Surrogate-model predictions

Calculations on monoclinic TaSb2(20-1) grown on rhombohedral LiPb(11-20) with ML-estimated r2SCAN+rVV10 yield a work of separation of 0.95 J/m².
Calculations on Pm-3m TbHg(110) on Fd-3m YIr2(110) with ML-estimated r2SCAN+rVV10 yield a work of separation of 3.58 J/m².
With ML-estimated r2SCAN+rVV10, we obtain for Fm-3m La(100) on Fd-3m Bi2Ru2O7(100) a work of separation of 5.87 J/m².
With ML-estimated r2SCAN+rVV10, we obtain for C2/c BiVO4(010) on Cmc21 K2S3(010) a work of separation of 0.63 J/m².